Approximate values from a learned model (not calculations).

- monoclinic TlCa$_2$SbO$_6$ [P2$_1$/c]: ML-r2SCAN shifted to the HSE06 gap birefringence at 589 nm 0.03
- monoclinic ZrK$_2$RbF$_7$ [Cm]: ML-r2SCAN shifted to the HSE06 gap birefringence at 589 nm 0.008
- monoclinic GaMnSbF$_6$ [C2/c]: ML-r2SCAN+U shifted to the HSE06 gap birefringence at 589 nm 0.08
- triclinic OF$_9$P [P1]: ML-r2SCAN+rVV10 shifted to the HSE06 gap birefringence at 589 nm 0.17
- orthorhombic MgSr$_2$SbAs [Cmc2$_1$]: ML-r2SCAN+rVV10 shifted to the HSE06 gap birefringence at 589 nm 0.12
- orthorhombic silver monofluorophosphate [Ibam]: ML-r2SCAN shifted to the HSE06 gap birefringence at 589 nm 0.04
- tetragonal lead chromate [I4$_1$/amd]: ML-r2SCAN shifted to the HSE06 gap birefringence at 589 nm 0.19
- NaLi3Fe8Cu4Br32 [C2/c]: ML-r2SCAN+U+rVV10 shifted to the HSE06 gap birefringence at 589 nm 0.3
- monoclinic Ti$_2$RhMn$_2$S$_8$ [Cc]: ML-r2SCAN shifted to the HSE06 gap birefringence at 589 nm 0.6
- Sr4V2O4(Se2O5)(SeO3)4 [Fdd2]: ML-r2SCAN shifted to the HSE06 gap birefringence at 589 nm 0.08
- monoclinic Bi$_3$Pt$_3$TaSr$_2$ [Cc]: ML-r2SCAN shifted to the HSE06 gap birefringence at 589 nm 0.5
- rhombohedral Rb$_2$CaC$_2$O$_6$ [R$\bar{3}$m]: ML-r2SCAN shifted to the HSE06 gap birefringence at 589 nm 0.15
- Sr3SnBr8 [R-3m]: ML-r2SCAN+rVV10 shifted to the HSE06 gap birefringence at 589 nm 0.07
- tetragonal RbS$_2$ [I$\bar{4}$2d]: ML-r2SCAN+rVV10 shifted to the HSE06 gap birefringence at 589 nm 0.23
- triclinic GeTeSe [P$\bar{1}$]: ML-r2SCAN+rVV10 shifted to the HSE06 gap birefringence at 589 nm 0.7
- monoclinic Cs$_2$Rb$_4$Si$_2$Sn$_4$S$_{15}$ [C2/c]: ML-r2SCAN+rVV10 shifted to the HSE06 gap birefringence at 589 nm 0.06